Machine-learning estimates (not first-principles results).

Q: What does ML-r2SCAN+rVV10 with HSE06 band edges give for the Ir(100)/monolayer WSSe (Se side down) contact (remark: this method failed a lab check)?
A: The barrier height ΦBn is 1.12 eV.

Q: What does ML-r2SCAN+rVV10 with HSE06 band edges give for monolayer ZrSe2 on Sb(01-12) (remark: this method failed a lab check)?
A: The barrier height ΦBn is 0.23 eV.

Q: What does ML-r2SCAN+rVV10 with HSE06 band edges give for the RuO2(110)/monolayer SnSe contact (remark: this method failed a lab check)?
A: The barrier height ΦBn is 0.99 eV.

Q: What does ML-r2SCAN+rVV10 with HSE06 band edges give for monolayer α-In2Se3 (octahedral In down) on Ti2CCl2 (remark: this method failed a lab check)?
A: The barrier height ΦBn is -0.15 eV.

Task: estimate the ML-r2SCAN+rVV10 with HSE06 band edges result for monolayer WSSe (S side down) on Co(10-10) (remark: this method failed a lab check).
Answer: barrier height ΦBn 0.56 eV

Q: What does ML-r2SCAN+rVV10 with HSE06 band edges give for the Pt(100)/monolayer antimonene contact (remark: this method failed a lab check)?
A: The barrier height ΦBn is 0.99 eV.

Task: estimate the ML-r2SCAN+rVV10 with HSE06 band edges result for the Ag(100)/monolayer GeS contact (remark: this method failed a lab check).
Answer: barrier height ΦBn 0.78 eV

Q: What does ML-r2SCAN+rVV10 with HSE06 band edges give for monolayer MoSi2N4 on NiSi2(111) (remark: this method failed a lab check)?
A: The barrier height ΦBn is 0.83 eV.